Estimates, from a fitted model

# ML-estimated band gap [eV]; ML-estimated characteristic Debye temperature [kelvin]
Mg₀.₄Be₀.₆H₂S₂: 4.61 315
DyV₀.₈Nb₀.₂O₄ (C2/c, No. 15): 3.62 416
Ba₃Sn₂.₁Bi₀.₉S₈ (Pnma, No. 62): 1.75 224
AgLiZnSiS4: 3.38 308
LiTl₃Nb₂Se₁₂: 1.19 158
Mg₃Sb₁.₉₈Se₀.₀₂: 0.86 228
Ge2Te0.08Se0.92S: 1.25 229
Mg₀.₄₈Mn₁.₅₂SiO₄: 5.26 569
NiS1.86Se0.14 (Pa-3): 0.45 415
RbBrF₄ (rubidium tetrafluoridobromate(III)): 4.06 165
Br₂Ga₃LiO₄: 4.51 302
K₀.₈₄₁Ce₀.₀₀₁Sr₀.₉₉₈As₁.₁₆O₄: 5.09 352
Br6Pb4S: 2.76 123
BaMo₀.₁Ir₀.₉O₃ (Pnma, No. 62): 0.32 304
Zn2SnSe4: 1.77 227
GaZn₃AgS₅: 2.90 304